TaLaS₄ — ML-estimated C_11: 66 GPa